Estimates, from a fitted model

# ML-estimated melting point [K]; ML-estimated Debye temperature [K]; ML-estimated volume per atom [Å³ per atom]; ML-estimated shear modulus [GPa]; ML-estimated Knoop hardness [gigapascals]
GeC<sub>2</sub>Br<sub>12</sub> is 270 111 33 3.98 0.72
ZrS<sub>2</sub>Cl<sub>12</sub> is 380 161 28 5.3 0.76
Si<sub>3</sub>Ni<sub>5</sub> is 1400 462 11.3 73 8.1
Cs<sub>3</sub>PbI<sub>5</sub> is 810 95.0 50 5.1 0.380
IF is 350 138 25 7.2 1.11
SbTeSe is 820 165 30 14.4 0.84
TaAlAgF<sub>9</sub> is 740 250 14.1 17.1 3.23
V<sub>2</sub>N<sub>0.05</sub>O<sub>2.95</sub> is 2000 603 9.9 83 13.0
SbBr<sub>5</sub> is 320 107 37 4.54 0.55
Ti<sub>6</sub>C<sub>5</sub> is 3000 859 11.1 170 19.5
Br<sub>6</sub>K<sub>3</sub>Pr is 910 145 36 7.0 0.394
Eu<sub>2</sub>S<sub>2</sub>O<sub>7</sub> is 1100 352 13.1 35.0 4.70
TbCs2Ge2I9 is 790 109 43 6.4 0.70
Fe(BF<sub>4</sub>)<sub>2</sub> is 660 382 11.6 21.5 3.56
TaScBa2Se6 is 1700 215 27 26.0 2.55
Ho<sub>3</sub>Re<sub>7</sub> is 2700 239 18.2 64 8.3
CaSr<sub>3</sub>WS<sub>2</sub>O<sub>13</sub> is 1400 357 13.6 31.7 3.31
Ca<sub>1.96</sub>MnCd<sub>0.04</sub>GaO<sub>5.05</sub> is 1900 489 12.3 54 7.9
Ag<sub>3</sub>GeF<sub>7</sub> is 720 195 13.9 11.5 1.77
Dy3Sb2 is 2300 219 27 36.7 3.00
Cs<sub>9</sub>Ga<sub>8</sub>Sb<sub>3</sub>As<sub>6</sub>P<sub>2</sub> is 1100 167 33 13.0 2.45
Lu<sub>2</sub>Te<sub>4</sub>S<sub>11</sub> is 900 189 25 15.2 1.62
Zn4O3 is 1500 382 12.1 41.6 5.1
LaFe is 1100 187 24 18.0 2.03
Li<sub>3</sub>BiTe<sub>3</sub> is 930 171 27 11.8 1.04
Ru<sub>11</sub>Sb<sub>8</sub> is 1700 276 17.4 60 5.9
B2Ti2O7 (Fd-3m) is 1400 710 9.9 90 12.6
EuNi<sub>2</sub> is 1400 239 16.0 38.5 3.32
SrSn<sub>4</sub>O<sub>9</sub> is 2000 433 12.6 66 9.0
Eu<sub>4</sub>C<sub>3</sub> is 1400 209 22 23.5 3.01
CsAg<sub>2</sub>Cl<sub>3</sub> is 600 121 29 5.6 0.379
K<sub>2</sub>LaPdBr<sub>7</sub> is 770 138 33 7.3 0.96